Estimates from a network trained on simulations for possibly hypothetical materials (not simulated directly)

With ML-DD-r2SCANH with spin-orbit coupling, we obtain for lithium ditungstate (Li2W2O7) [Cm] a predicted energy band gap of 5.33 eV.
Calculations on TlAgHgCdSe4 [P2221] with ML-HSE06 yield a predicted energy band gap of 0.21 eV.